Surrogate-model predictions

ML-estimated r²SCAN+rVV10 gives cubic Mo(100) on an orthorhombic Cu2SnTe3(010) substrate an interface separation energy of 2.74 J m-2.